Machine-learning estimates, not calculations

When N on O's site next to interstitial O in beta-Ga2O3 (C2/m) is calculated with ML-HSE06 (remark: shallow levels aren't counted), the Ec − ε(+2/+1) is 2.35 eV.
When W on Al's site next to Y on Al's site in α-Al2O3 (R-3c) is calculated with surrogate HSE06 (remark: shallow levels aren't counted), the Ec − ε(+2/+1) is 4.7 eV.
We ran ML-estimated HSE06 on a boron–lanthanum defect pair (B(Zr)–La(Zr)) in monoclinic zirconium oxide (remark: shallow levels aren't counted) and found that its Ec − ε(+1/0) is 4.6 eV.
When a manganese–nitrogen defect pair (Mn(Al)–Nᵢ) in AlN (aluminium nitride) is calculated with estimated HSE06 (remark: shallow levels aren't counted), the Ec − ε(−1/−2) is 1.75 eV.
When a germanium–manganese defect pair (Ge(Ga)–Mnᵢ) in GaN (gallium(III) nitride) is calculated with ML-predicted HSE06 (remark: shallow levels aren't counted), the Ec − ε(+2/+1) is 1.4 eV.
We ran estimated HSE06 on a fluorine–nitrogen defect pair (F(O)–Nᵢ) in quartz (silicon dioxide) (No. 154) (remark: shallow levels aren't counted) and found that its Ec − ε(0/−2) is 0.64 eV.
We ran ML-predicted HSE06 on a copper–niobium defect pair (Cu(Hf)–Nb(Hf)) in m-hafnium dioxide (remark: shallow levels aren't counted) and found that its Ec − ε(−2/−3) is 1.17 eV.